Estimated by a model fitted to DFT

crystal  symmetry  system  method  remark  result
monoclinic ZrO2  -  W_Zr-H_i pair  surrogate HSE06  -  binding energy, neutral complex from neutral partners 1.61 eV
HfO2  P21/c  Co migration by the interstitial mechanism, monoclinic, charge +3  ML-estimated HSE06  -  hopping barrier for long-range diffusion 3.79 eV
litharge-type SnO  -  vacancy on the Sn sublattice and S on the O sublattice side by side  ML-estimated HSE06  -  energy gain upon S_O(0) + v_Sn(-2) + h⁺ → S_O–v_Sn(-1) 1.12 eV
zinc-blende SiGe  F-43m  F at an interstitial site adjacent to the Zr_Ge substitutional defect, an ordered alloy  ML-HSE06  -  neutral-state association energy 0.56 eV
4H-SiC  -  Sb_Si-C_i complex  ML-HSE06  -  neutral complex dissociation energy 1.08 eV
θ-Al2O3  -  W(Al) diffusing via V(Al) carrying total charge 0  ML-predicted HSE06  -  migration energy 3.06 eV
β-Si3N4  -  Lu occupying one Si site as a nearest neighbour of the Na interstitial  ML-HSE06  -  binding energy with the Fermi level at mid-gap 0.91 eV
zircon (ZrSiO4)  -  nearest-neighbor pair of a W_Zr substitution and boron on the zirconium site  surrogate HSE06  -  binding energy, neutral complex from neutral partners 3.55 eV
α-quartz SiO2  P3221  nearest-neighbor pair of a Li atom at an interstitial site and a V_O vacancy  ML-predicted HSE06  shallow levels aren't counted  transition level above valence band (+1/0) 5.91 eV
tungstenite (WS2)  P63/mmc  Mn interstitial and Mg occupying one W site on neighbouring sites  ML-predicted HSE06  -  defect-pair binding energy for Mg_W(-2) + Mn_i(+2) → Mg_W–Mn_i(0) 2.44 eV
bixbyite Sc2O3  -  one Cd atom in place of a host Sc atom paired with the Ni_i defect at nearest-neighbour distance  ML-HSE06  -  binding energy for E_F pinned at mid-gap 0.62 eV
hafnon, HfSiO4  -  iron substituting for hafnium paired with yttrium at a hafnium site  surrogate HSE06  shallow levels aren't counted  thermodynamic charge transition level (-1/-2) from the valence band 1.88 eV
Hf0.5Zr0.5O2 in hafnia's polar orthorhombic form, with Hf and Zr in alternate (001) planes  -  nearest-neighbour pair of Ti at a site normally held by Zr and Ca substituting for Zr  estimated HSE06  -  binding energy (attraction positive) for Ca_Zr(0) + Ti_Zr(+1) → Ca_Zr–Ti_Zr(+1) 0.49 eV
fluorite CaF2  -  nearest-neighbor pair of a P atom occupying a Ca site and Na on the Ca site  ML-estimated HSE06  -  energy lowering upon pairing, Na_Ca(-1) + P_Ca(+3) → Na_Ca–P_Ca(+2) 1.37 eV
2H-AlN  -  Sn substituting for Al beside B replacing an Al atom  surrogate HSE06  -  binding energy when E_F lies at mid-gap 0.21 eV
bixbyite In2O3  -  F occupying one O site next to the O_i defect  surrogate HSE06  -  binding energy (positive if they attract) (F_O(+1) + O_i(+1) → F_O–O_i(+2)) -0.33 eV